These calculated values have been blurred a little, so none is exact

Q: What does approximate r2SCAN give for Au interstitial in the +1 charge state in SiC [P63mc] (4H)?
A: The migration barrier (within the (0 0 1) plane) is 0.51 eV.

Q: What does approximate HSE06 give for a single H interstitial in the first coordination shell of the N-on-O substitution in α-Al2O3 [R-3c]?
A: The ε(0/-2) referenced to the valence band edge is 7.28 eV.

Task: estimate the approximate HSE06 result for a Si_Ge substitution beside Ga substituting for Ge in rutile GeO2.
Answer: ε(+1/0) above the valence band maximum -0.31 eV

Q: What does approximate HSE06 give for C on O's site next to F on O's site in low quartz (SiO2) (remark: C_O–F_O(0) has rearranged away from the named sites)?
A: The pair binding energy (C_O(-1) + F_O(+1) → C_O–F_O(0)) is 4.23 eV.

Q: What does approximate HSE06 give for the nearest-neighbour pair of the P monovacancy and a vacant Ga site in cubic GaP (remark: v_Ga can rearrange into a lower defect; v_P can rearrange into a lower defect)?
A: The binding energy (positive if they attract) (v_Ga(-1) + v_P(+1) → v_Ga–v_P(0)) is 2.18 eV.

Task: estimate the approximate HSE06 result for a vacancy of Zn next to interstitial H in wurtzite ZnO.
Answer: energy of the +1/0 transition below the conduction band bottom 1.97 eV

Task: estimate the approximate HSE06 result for a Ge atom occupying an Al site beside C substituting for N in wurtzite AlN [P63mc].
Answer: pair binding energy at total charge +1 0.63 eV

Task: estimate the approximate HSE06 result for a vacant N site directly beside the Ti_Si substitutional defect in beta-Si3N4 [P63/m].
Answer: binding energy (positive if they attract) (Fermi level at the conduction band's bottom) 0.83 eV

Q: What does approximate HSE06 give for Mg at a Hf site next to substitutional Mg on the Hf sublattice in monoclinic HfO2 (remark: the host may rearrange around Mg_Hf–Mg_Hf(0); the host may rearrange around Mg_Hf–Mg_Hf(-1))?
A: The transition level for 0/-1 relative to the VBM is 1.17 eV.

Task: estimate the approximate HSE06 result for the nearest-neighbour pair of the Y_Hf substitutional defect and a single F atom replacing O in hafnon, HfSiO4.
Answer: binding energy associated with F_O(+1) + Y_Hf(-1) → F_O–Y_Hf(0) 0.68 eV

Task: estimate the approximate HSE06 result for H on interstitial sites in charge state +1 in fluorite CaF2.
Answer: long-range migration barrier (in all three dimensions) 0.2 eV

Q: What does approximate r2SCAN give for Ti_i in the +2 charge state in WS2 [P63/mmc] (bulk 2H, unpaired electrons: 2) (remark: r2SCAN's barrier changed by -0.15 eV from the smaller supercell to the larger, so it may not be converged in the cell's size)?
A: The migration enthalpy (within the (0 0 1) plane) is 1.04 eV.